Neural-network predictions for known or invented materials (not calculations):

crystal  space group  system  method  result
Rb<sub>2</sub>YAm<sub>2</sub>Ga<sub>2</sub>Te<sub>5</sub>  P-3m1  (0001) facet  an ML model of the study of adsorption in HSE06+D4 (starting from r2SCAN's structures)  ΔE_H* (HSE06+D4) 0.30 eV
LaCo<sub>2</sub>Pb intermetallic  Pmma  (001) facet  an ML model of the study of adsorption in HSE06 (starting from r2SCAN's structures)  HSE06 ΔE<sub>ads</sub>(O) -0.89 eV
manganese iron boride (Mn<sub>4</sub>FeB<sub>3</sub>)  I4/mcm  (001) facet  ML-r²SCAN  *OH adsorption energy ΔE from r2SCAN -1.06 eV
NbCu intermetallic  Cmme  (001) facet  ML-r²SCAN  meta-GGA (r2SCAN) adsorption energy for *N -0.77 eV
Ca<sub>5</sub>Cu<sub>5</sub>AgPd<sub>10</sub>Rh  P4/mmm  (001) facet  ML-r²SCAN  *H<sub>2</sub>O adsorption energy ΔE from r2SCAN -0.70 eV
Er<sub>3</sub>As<sub>2</sub>Rb  P-3m1  (10-12) facet  ML-RPBE  COOH adsorption energy (RPBE) -2.22 eV
ScNiZn<sub>5</sub> intermetallic  P4/mmm  (001) facet  ML-RPBE  CO adsorption energy (RPBE) -0.94 eV
Pd<sub>4</sub>CuAl<sub>3</sub> intermetallic  P4/mmm  (001) facet  ML-RPBE  H adsorption energy (RPBE) -0.06 eV
nickel zinc nitride (Ni<sub>6</sub>Zn<sub>2</sub>N)  P4/mmm  (201) facet  an ML model of the study of adsorption in HSE06+D4 (starting from r2SCAN's structures)  HSE06-D4 adsorption energy of CO -2.42 eV
francium tin oxide (Fr<sub>2</sub>SnO<sub>3</sub>)  Cmcm  (061) facet  ML-r²SCAN  meta-GGA (r2SCAN) adsorption energy for *C 4.04 eV
HgNi<sub>4</sub> intermetallic  P2<sub>1</sub>/m  (001) facet  an ML model of the study of adsorption in HSE06+D4 (starting from r2SCAN's structures)  ΔE_O* (HSE06+D4) 2.64 eV
potassium platinum germanide (K<sub>2</sub>Pt<sub>3</sub>Ge<sub>4</sub>)  I4/mmm  (103) facet  ML-r²SCAN  *OH adsorption energy ΔE from r2SCAN -1.04 eV